# Neural-network predictions for real and hypothetical materials

We ran ML-BEEF-vdW, on RPBE's structures on a Ca5In(20-1) slab [C2/m] and found that its adsorption energy of OOH by BEEF-vdW is 1.02 eV.

When the (100) surface of Ag2CaSiSe2S2 [C2] is calculated with ML-r2SCAN meta-GGA, the adsorption energy of H by r2SCAN is 1.34 eV.

When an Au3InPd4(114) slab [I4/mmm] is calculated with ML-BEEF-vdW, on RPBE's structures, the adsorption energy of H by BEEF-vdW is -0.23 eV.

We ran an ML model of the study of adsorption in HSE06+D4 (starting from r2SCAN's structures) on the (210) surface of HoMoN2 [Pnma] and found that its adsorption energy of CO by HSE06+D4 is -2.19 eV.

When the (100) surface of CsNdVC2O6 [Aem2] is calculated with an ML model of the study of adsorption in HSE06+D4 (starting from r2SCAN's structures), the adsorption energy of H2O by HSE06+D4 is -0.89 eV.

When the (210) surface of TiIrP [Pnma] is calculated with ML-r2SCAN meta-GGA, the adsorption energy of H2O by r2SCAN is -1.02 eV.

We ran an ML model of the study of adsorption in HSE06+D4 (starting from r2SCAN's structures) on an Ac2O5Re(001) slab [I4/m] and found that its adsorption energy of H by HSE06+D4 is -0.27 eV.

When a Ce2Cu6O12Zr(11-20) slab [R3c] is calculated with an ML model of the study of adsorption in HSE06 (starting from r2SCAN's structures), the adsorption energy of H by HSE06 is -1.75 eV.

When a NS3Se3Y8(01-12) slab [R-3m] is calculated with ML-RPBE, the adsorption energy of H by RPBE is -0.74 eV.

We ran an ML model of the study of adsorption in HSE06+D4 (starting from r2SCAN's structures) on a Be2Ge2P3Sb(30-1) slab [C2] and found that its adsorption energy of O by HSE06+D4 is -0.52 eV.

When a CoIr2La16Rh4Y(100) slab [P2/m] is calculated with ML-RPBE, the adsorption energy of OH by RPBE is -2.07 eV.

When a BeGeMg2(110) slab [Fm-3m] is calculated with ML-RPBE, the adsorption energy of CO by RPBE is -0.76 eV.

When an InPt4W(011) slab [Cmcm] is calculated with ML-RPBE, the adsorption energy of CO by RPBE is -1.36 eV.

When an AgGaTe3Zn(110) slab [I-42d] is calculated with ML-RPBE, the adsorption energy of H by RPBE is 0.87 eV.

We ran an ML model of the study of adsorption in HSE06+D4 (starting from r2SCAN's structures) on a Na2Nb4O11(010) slab [Cc] and found that its adsorption energy of NH3 by HSE06+D4 is -1.40 eV.

When an Ag3CuIr8Pu6Tb2(0001) slab [R-3m] is calculated with an ML model of the study of adsorption in HSE06+D4 (starting from r2SCAN+rVV10's structures), the adsorption energy of O by HSE06+D4 is -0.61 eV.